Please note that all values here are machine-learned estimates of the indicated method's results, not actual calculations or measurements. Some random noise has been added.

Here the work of separation (relaxed, with the impurity staying on whichever surface gives the lower energy) for the W(110)/rock salt-type TiN(110) interface with N at a dose of 1.2e15 cm^-2 (remark: this method has passed no lab check, and failed one on pairs that react) is given by estimated r2SCAN+rVV10 as 3.0 J/m².
In this work, the segregation energy per atom (most stable interface position minus a position inside the semiconductor) for interstitial Nb at the interface of ZrOs on Si(001) (remark: an idealized interface) at the estimated r2SCAN level is about -2.01 eV.
For the Pt(111)/baddeleyite-type HfO2(001) interface with 0.93 ML of C (remark: this method failed a lab check: a work of adhesion's change between two substrates), we find the estimated r2SCAN+rVV10 relaxed separation energy per unit area to be 1.41 J/m2.
The entry for W(110) on La2SiO5(-101) (X1 oxyorthosilicate structure) with H impurities at 6.2e14 cm⁻² between them (remark: not checked against measurements) records the estimated r2SCAN relaxed work of adhesion as 0.51 J/m².
Using estimated HSE06, we find that the binding energy for substitutional Au on the Ti site paired with a single H interstitial at nearest-neighbour distance in SrTiO3 (remark: all defects neutral) is 2.71 eV.
